{"compound": "SrPt3", "space_group": "Pm-3m", "method": "ML-r²SCAN", "remark": "without LO-TO splitting", "highest Γ-point phonon frequency [cm⁻¹]": 175}
{"compound": "In2GaBiS6", "space_group": "Fddd", "method": "ML-r2SCAN+rVV10", "remark": "without LO-TO splitting", "highest Γ-point phonon frequency [cm⁻¹]": 376}